Machine-learning estimates, not calculations

Task: estimate the surrogate HSE06 result for Sr on the Ga sublattice and H at an interstitial site side by side in wurtzite GaN (remark: shallow levels aren't counted).
Answer: location of ε(+1/0) above the valence band edge 0.21 eV

Q: What does estimated HSE06 give for the As vacancy next to interstitial K in cubic BAs (space group F-43m) (remark: shallow levels aren't counted)?
A: The transition level above valence band (+2/+1) is 0.19 eV.

Task: estimate the surrogate HSE06 result for the C_i-O_i complex in β-Si3N4 (space group P63/m) (remark: shallow levels aren't counted).
Answer: E(+1/0) − E_VBM 1.17 eV

Task: estimate the ML-HSE06 result for F at an interstitial site adjacent to the Cu_Zn substitutional defect in wurtzite ZnO (remark: shallow levels aren't counted).
Answer: transition level above valence band (+1/0) 0.19 eV

Q: What does ML-estimated HSE06 give for Y at a site normally held by Hf next to the F_i defect in hafnon (HfSiO4) (remark: shallow levels aren't counted)?
A: The position of the +1/0 level above the VBM is 0.04 eV.

Q: What does surrogate HSE06 give for the Ag_Al-Mn_i complex in θ-Al2O3 (remark: shallow levels aren't counted)?
A: The 0/-1 level relative to the VBM is 4.02 eV.

Task: estimate the estimated HSE06 result for a single P atom replacing O directly beside Li at an interstitial site in α-quartz SiO2 (remark: shallow levels aren't counted).
Answer: E(+2/+1) − E_VBM 1.7 eV

Q: What does ML-estimated HSE06 give for a Re_Zn substitution next to S substituting for Te in zinc-blende ZnTe (remark: shallow levels aren't counted)?
A: The (0/-1) level measured from the valence band maximum is 1.74 eV.